Machine-learning estimates, not calculations

We ran ML-hybrid DFT (HSE06) on a defect pair of Hf on the Al site and Ta on the Al site (Hf(Al)–Ta(Al)) in α-aluminium oxide and found that its E_bind for neutral pair from neutral constituents (positive if bound) is 1.67 eV.
When a defect pair of F on the N site and an interstitial Be atom (F(N)–Be(i)) in h-boron nitride is calculated with surrogate hybrid DFT (HSE06), the E_bind for neutral pair from neutral constituents (positive if bound) is 2.58 eV.